Estimates for ideal, clean interfaces

Within ML-estimated r2SCAN+rVV10, ZrH2(112) on Cu3TaTe4(110) (remark: this method failed a lab check: work of separation) is found to have a work of separation of 1.17 J/m².

Within ML-estimated r2SCAN+rVV10, α-W(111) on LaPd3(111) is found to have a work of separation of 3.31 J/m².

monoclinic MoO2(100) on Ag(100) was studied in ML-estimated r2SCAN+rVV10, where its work of separation equals 1.05 J/m².

Fm-3m NdTe(100) on Cmcm NiB(010) was studied in ML-estimated r2SCAN+rVV10, where its work of separation equals 1.78 J/m².